Estimates for ideal, clean interfaces

Q: What does ML-r²SCAN+rVV10 give for cubic CsPbF₃(100) covered by tetragonal Ba₂ZrS₄(001)?
A: The interfacial work of separation is 0.7 J/m2.

Task: estimate the ML-r²SCAN+rVV10 result for P63/mmc Hf(10-11) on P-6m2 WC(10-10).
Answer: interfacial work of separation 5.4 J/m2

Task: estimate the ML-r²SCAN+rVV10 result for hexagonal SrIn₂P₂(0001) covered by hexagonal Tm(0001) (remark: this method failed a lab check: work of separation).
Answer: interfacial work of separation 2.5 J/m2

Task: estimate the ML-r²SCAN+rVV10 result for tetragonal Si₃Ge(210) [diamond structure (310)] covered by cubic SrS(100).
Answer: interfacial work of separation 0.7 J/m2

Q: What does ML-r²SCAN+rVV10 give for Pm-3m TmTl(100) on P63/m Si3N4(10-10) (remark: this method failed a lab check: work of separation)?
A: The interfacial work of separation is 3.4 J/m2.

Task: estimate the ML-r²SCAN+rVV10 result for hexagonal HfB₂(10-11) covered by cubic YbIn(111).
Answer: interfacial work of separation 2.7 J/m2

Task: estimate the ML-r²SCAN+rVV10 result for cubic MgPd(111) covered by cubic YRh₂(111).
Answer: interfacial work of separation 2.7 J/m2

Task: estimate the ML-r²SCAN+rVV10 result for Ag(001) on B-terminated CuAl2-type Mo₂B(001) (remark: this method has passed no lab check, and failed one on pairs that react).
Answer: interfacial work of separation 2.5 J/m2